{"formula": "melt-quenched amorphous Ge29As5Se54S12 (at.%)", "xc": "ML-r2SCAN+D3", "remark": "a learned potential made the glass", "formation energy per atom [eV atom⁻¹]": -0.17}
{"formula": "GaKPBr", "sg": "No. 156", "xc": "ML-r2SCAN", "predicted bandgap [eV]": 1.49}
{"formula": "amorphous Zn68Hf25W7 oxide", "xc": "ML-r2SCAN", "remark": "a learned potential made the glass", "static relative permittivity": 16.0}
{"formula": "melt-quenched amorphous WO3–GeO2 (89 mol% WO3, 11 mol% GeO2)", "xc": "ML-r2SCAN with HSE06's shift", "remark": "a learned potential made the glass; this method failed a lab check", "predicted optical band gap (Tauc) [eV]": 3.99}
{"formula": "Cd3SeO6", "sg": "R-3", "xc": "ML-r2SCAN", "shear modulus [GPa]": 41.9}
{"formula": "Pm-3m YPd3(110) on R-3m KErTe2(10-14)", "xc": "ML-r2SCAN+rVV10 with HSE06 band edges", "remark": "this method failed a lab check; 4f levels left out", "n-type SBH [eV]": 0.82}
{"formula": "ordered Mg2Sn0.5Si0.5", "sg": "No. 166", "case": "(01-12) face", "xc": "ML-r2SCAN", "ionization potential (IP) [eV]": 3.44}
{"formula": "ZrBa4SiO8", "sg": "No. 57", "xc": "ML-r2SCAN", "K_0 [GPa]": 90}
{"formula": "SiSF8", "sg": "R3m", "xc": "ML-HSE06", "predicted bandgap [eV]": 7.23}
{"formula": "Al6Ga2Rh", "sg": "No. 189", "case": "(30-31) face", "xc": "ML-PBEsol", "electron work function [eV]": 4.28}
{"formula": "Zn42Cu11Si3Pd7", "sg": "P4/mmm", "xc": "ML-r2SCAN", "free-carrier plasma frequency [eV]": 5.15}
{"formula": "Mo6ZnN6", "sg": "No. 225", "xc": "ML-r2SCAN", "K_0 [GPa]": 328}